Within ML-DFT (r2SCAN), RbNTeO3F4 (space group P-1) is found to have a predicted least direct gap of 4.1 eV.

Within ML-hybrid DFT (HSE06), LaLu3Br4 (space group Pmn21) is found to have a predicted least direct gap of 0.7 eV.

monoclinic Fe1 Mg2 O26 Sn1 Ti10 (space group Pm) was studied in ML-r²SCAN+U, where its predicted least direct gap equals 1.1 eV.

Li4ICl3 (space group Pmn21) was studied in ML-hybrid DFT (HSE06), where its predicted least direct gap equals 6.1 eV.

monoclinic Ge1 O8 S2 (space group C2/m) was studied in ML-r²SCAN+rVV10, where its predicted least direct gap equals 4.5 eV.

tetragonal As1 Gd2 O2 Sb1 Zn2 (space group P4mm) was studied in ML-DFT (r2SCAN), where its predicted least direct gap equals 0.8 eV.

Within ML-hybrid DFT (HSE06), trigonal O9 Sc1 Sn5 (space group P-3) is found to have a predicted least direct gap of 3.0 eV.

triclinic H10 O4 Si13 (space group P-1) was studied in ML-hybrid DFT (HSE06), where its predicted least direct gap equals 2.7 eV.

Within ML-r²SCAN+rVV10, orthorhombic Ge1 S3 (space group P222<sub>1</sub>) is found to have a predicted least direct gap of 2.2 eV.

Within ML-r²SCAN+rVV10, monoclinic C<sub>4</sub>H<sub>4</sub>F<sub>3</sub>AlO<sub>6</sub>Se (space group P2<sub>1</sub>/c) is found to have a predicted least direct gap of 4.9 eV.

C14H9IAs2 (space group P-1) was studied in ML-hybrid DFT (HSE06), where its predicted least direct gap equals 3.3 eV.

Within ML-r²SCAN0, monoclinic Al6 Cd2 Co5 Li11 O24 (space group C2/m) is found to have a predicted least direct gap of 4.6 eV.

rhombohedral Ba2 O6 Ta1 Y1 (space group R-3) was studied in ML-DFT (r2SCAN), where its predicted least direct gap equals 4.2 eV.

Within ML-r²SCAN+rVV10, monoclinic Sb1 Se3 Y1 (space group P2<sub>1</sub>/m) is found to have a predicted least direct gap of 1.4 eV.

Within ML-r²SCAN+rVV10, tetragonal Ba2 Br2 Mg1 S2 (space group I4/mmm) is found to have a predicted least direct gap of 3.1 eV.

K4Ti9Mn6Be6Se32 (space group Pmma) was studied in ML-hybrid DFT (HSE06), where its predicted least direct gap equals 1.1 eV.

trigonal Ag1 K2 Nb1 O4 (space group P-3) was studied in ML-DFT (r2SCAN), where its predicted least direct gap equals 3.4 eV.

Tl2NbBr2I4 (space group C2/m) was studied in ML-hybrid DFT (HSE06), where its predicted least direct gap equals 1.4 eV.

rhombohedral Ga2 Se6 Sr2 (space group R-3) was studied in ML-r²SCAN+rVV10, where its predicted least direct gap equals 1.5 eV.

monoclinic C<sub>3</sub>H<sub>7</sub>ClOAu (space group P2<sub>1</sub>/c) was studied in ML-hybrid DFT (HSE06), where its predicted least direct gap equals 4.4 eV.

Within ML-r²SCAN+U, orthorhombic Ca2 O4 Pt1 (space group Pnma) is found to have a predicted least direct gap of 1.7 eV.

cubic O6 Pb1 Rb2 Te1 (space group Fm-3m) was studied in ML-hybrid DFT (HSE06), where its predicted least direct gap equals 0.9 eV.

Pr5Ag5Se6S4 (space group R3) was studied in ML-DFT (r2SCAN) (remark: 4f levels left out), where its predicted least direct gap equals 1.6 eV.

CsRb3I4 (space group Cmmm) was studied in ML-r²SCAN+rVV10, where its predicted least direct gap equals 4.4 eV.